Estimates, from a fitted model

Each compound, then its ML-estimated direct gap [electron volts]
Se2Hg3F2: 2.97
K8PdC6O14: 3.91
Ce0.95Ho0.05SiO4: 2.76
P21/c ScSe0.02O0.98Br: 4.57
KLu2Cu3Se5: 1.96
Mn2C6SO6: 3.76
sodium zirconium oxide: 5.64
tin thallium oxide (Sn0.92Tl0.08O2): 3.34
Hf3CBr3N4: 3.43
tin indium sulfide (Sn0.94In0.06S): 1.28
Sm2Si2Sn2O11: 5.72
Sn3PdO6: 2.17
copper iron tungsten oxide (CuFeW2O8): 1.23
FeP4S4: 1.63
NaPS2: 2.63
tin magnesium telluride (SnMg6Te10): 1.25
TlGe5Se8: 1.87
iron tin phosphide (FeSn4P4): 0.62
ZnH6I2O2C4: 4.26
Ga2Fe2S5: 1.30
KZnAsS4: 3.10
strontium palladium carbide (Sr2PdC2): 1.58
neodymium molybdenum nitride (NdMoN3): 1.99
CoBr4Se: 2.25
AlBiH9C3Br3: 3.71
yttrium scandium nitride (Y0.9Sc0.1N): 1.47
ZnCdO2: 2.40
Cs2ZnH20B4N4: 6.05
GeS0.25Se0.75: 1.30
Ni2TeH12C4Br4 (P2_1/c, no. 14): 2.86
cesium magnesium sulfide (Cs2Mg3S4): 4.47
rubidium magnesium bromide (RbMgBr3): 5.93